Values estimated by a neural network for real and hypothetical materials (not first-principles results)

ML-r2SCAN run on Hf4NbC4N [Pmmn] finished: K0 = 272 GPa
ML-r2SCAN run on Zn3Ge3N4 [P-3m1], neutral Zn vacancy (V_Zn), Zn-rich finished: defect formation enthalpy ΔHf = 0.74 eV
an ML model of the study of adsorption in HSE06+D4 (starting from r²SCAN's structures) run on Cd2TeO5 [C2/c], (10-1) surface plane finished: HSE06+D4 adsorption energy of hydrogen = -1.22 eV
ML-PBEsol run on KHf4N5 [R-3m] finished: formation energy per atom = -1.65 eV/atom
ML-r2SCAN run on Ba dissolved in Pd at 600 K finished: free energy change per solute atom on segregation from the bulk to grain boundaries = -1.44 eV
ML-r2SCAN run on La2Fe4Zn3Ge [P-4m2] finished: estimated energy gap = 0.00 eV
ML-HSE06 run on KAl(SO4)2 [P-3m1], neutral O vacancy (V_O), O-rich finished: defect formation enthalpy ΔHf = 2.89 eV
ML-r²SCAN+rVV10 with HSE06 band edges run on GeTe(11-20) [R3m] on a ZnSe(110) [F-43m] substrate finished: valence band discontinuity ΔEv (positive if higher in the film) = 1.26 eV
ML-r²SCAN+rVV10 on a learned potential's paths run on KAcS2 [R-3m], migration of the S vacancy, ion charge: -2, path: the easiest finished: activation energy for migration = 1.29 eV
ML-r²SCAN+rVV10 run on Ag2WO(O2)F4 [Cmc21] finished: formation energy per atom = -1.75 eV/atom
an ML model of a dielectric-dependent hybrid with spin–orbit coupling run on NaSbO3/SrxPb1−xTiO3 (x = 0.5), pseudomorphic on La0.5Bi0.5AlO3(001) (remark: this method failed a lab check) finished: conduction band discontinuity ΔEc (positive if higher in the second layer) = 0.78 eV
ML-r2SCAN run on TaGe2/Ge(111) stack finished: interface energy per unit area = 1.32 J m⁻²